Compound	Space group	Functional	Minimum principal-axis bare plasma energy ħω_p,min [eV]
Mn6NbB4Mo	Cm	ML-DFT-r2SCAN	1.9
BGe2Mg2Rh4	I4/mmm, No. 139	ML-DFT-r2SCAN	3.7
AgAu3Pt	C2/m, No. 12	ML-DFT-r2SCAN	5.9
GaSc3Zn2	Immm, No. 71	ML-DFT-r2SCAN	3.0
Ni2Pt3Rh	P4/mmm, No. 123	ML-DFT-r2SCAN	6.0
Hf3InMgSr	P2/c, No. 13	ML-DFT-r2SCAN	1.6
HgLi3O2	I4mm, No. 107	ML-DFT-r2SCAN	0.5
Ag2Au2Mg	P4/mbm, No. 127	ML-DFT-r2SCAN	6.5